Surrogate-model predictions

ML-estimated HSE06 predicts that the Co_i defect next to substitutional C on the Hf site in monoclinic HfO2 has a binding energy (positive if they attract) (Fermi level at the conduction band's bottom) of 2.37 eV. ML-HSE06 predicts that substitutional Be on the W site paired with Mo on the W sublattice at nearest-neighbour distance in 2H-WSe2 (P63/mmc) has a binding energy associated with Be_W(-2) + Mo_W(0) → Be_W–Mo_W(-2) of -0.09 eV. ML-HSE06 gives As substituting for O paired with an extra, interstitial H atom in monoclinic ZrO2 a charge-neutral pair binding energy of 3.45 eV. ML-HSE06 predicts that the Li_Al-C_i complex in wurtzite AlN (P63mc) has a binding energy (positive if they attract) (Li_Al(-1) + C_i(+2) → Li_Al–C_i(+1)) of 3.74 eV. ML-predicted HSE06 gives Cl on the C sublattice next to one Cu atom in an interstitial position in 4H-SiC a complex binding energy for total charge -1 of 1.24 eV. ML-estimated HSE06 predicts that carbon on the tellurium site next to sodium replacing a cadmium atom in zinc-blende CdTe has a binding energy (positive if they attract) (C_Te(-2) + Na_Cd(-1) → C_Te–Na_Cd(-3)) of -0.43 eV. ML-HSE06 gives the W_In-V_O complex in bixbyite In2O3 a binding energy of the +2 complex of 0.15 eV. surrogate HSE06 gives Ti at a site normally held by Zr adjacent to the In_Zr substitutional defect in HfZrO4 (Pc) (an ordered alloy) a binding energy of the neutral pair of 0.2 eV. ML-predicted HSE06 gives the nearest-neighbour configuration of Sn at a site normally held by Si and a single Si vacancy in α-quartz SiO2 (P3221) a charge-conserving binding energy for Sn_Si(0) + v_Si(-4) → Sn_Si–v_Si(-4) of 1.31 eV. ML-HSE06 predicts that a nearest-neighbor pair of a vacant Ga site and Ag at a Ga site in β-Ga2O3 has a binding energy of the pair in charge state 0 of 1.38 eV. estimated HSE06 predicts that an interstitial Li atom paired with Hf occupying one Ga site at nearest-neighbour distance in wurtzite GaN has a binding energy (attraction positive) for Hf_Ga(+1) + Li_i(+1) → Hf_Ga–Li_i(+2) of -0.39 eV. ML-predicted HSE06 gives Al replacing a Zn atom next to a S_O substitution in InGaZnO4 (P2/m) (an ordered alloy) a binding energy for Al_Zn(+1) + S_O(+4) → Al_Zn–S_O(+5) of -1.69 eV. estimated HSE06 gives the Sb_B-Si_B pair in c-BN a stabilization energy of the pair in Sb_B(0) + Si_B(0) → Sb_B–Si_B(0) of 1.14 eV. ML-HSE06 predicts that a complex of gallium substituting for silicon and a Zr_Si substitution in β-Si3N4 (P63/m) has a binding energy when E_F lies at the conduction band's bottom of -0.98 eV. ML-HSE06 predicts that a nearest-neighbor pair of an extra, interstitial Cu atom and a Cr interstitial in α-Al2O3 has a pair binding energy (Cr_i(+3) + Cu_i(+3) → Cr_i–Cu_i(+6)) of -2.23 eV. ML-HSE06 gives the first-neighbour pair formed by a single Ga vacancy and S at a site normally held by P in zinc-blende GaP a fixed-charge binding energy (q = +1) of 0.59 eV. ML-estimated HSE06 gives the 1NN complex of Mn at a site normally held by Ge with K at an interstitial site in germanium a binding energy when E_F lies at the valence band's top of 0.2 eV. surrogate HSE06 predicts that a nearest-neighbor pair of an extra, interstitial oxygen atom and a chlorine atom occupying an oxygen site in anatase TiO2 (I41/amd) has a binding energy in the neutral charge state of 0.86 eV. ML-predicted HSE06 gives Si occupying one La site and one Ag atom in place of a host La atom side by side in rhombohedral LaAlO3 a stabilization energy of the pair in Ag_La(-2) + Si_La(-1) → Ag_La–Si_La(-3) of 0.23 eV. estimated HSE06 gives the Nb_Hf substitutional defect in the first coordination shell of substitutional Nb on the Hf site in HfSiO4 (I41/amd) a binding energy (positive if they attract) (Nb_Hf(-1) + Nb_Hf(-1) → Nb_Hf–Nb_Hf(-2)) of 0.09 eV. estimated HSE06 gives the Mg_Ge-F_i pair in quartz-type GeO2 an equilibrium binding energy at mid-gap of 0.97 eV. estimated HSE06 gives Au on Ge's site next to Se on Si's site in SiGe, ordered as zinc blende (the real alloy is random) a binding energy associated with Au_Ge(-1) + Se_Si(+2) → Au_Ge–Se_Si(+1) of 1.46 eV. estimated HSE06 predicts that a complex of magnesium replacing an yttrium atom and interstitial oxygen in bixbyite Y2O3 has a binding energy with pair and constituents neutral of 0.89 eV. ML-HSE06 predicts that a complex of Si substituting for Zn and an extra, interstitial Li atom in B4 ZnO has a charge-neutral pair binding energy of -1.03 eV.